ML-r2SCAN with hybrid band edges predicts that the interface between a-Hf0.8Mg0.2O1.54N0.17 and GaN (remark: a learned potential made the glass; this method failed a lab check) has a conduction band offset ΔE_c (positive if lower in GaN) of 1.63 eV. ML-r2SCAN with hybrid band edges predicts that the interface between a-Ta0.8Si0.2O2.06P0.23 and 4H-SiC (remark: a learned potential made the glass; this method failed a lab check) has a conduction band offset ΔE_c (positive if lower in 4H-SiC) of 0.73 eV.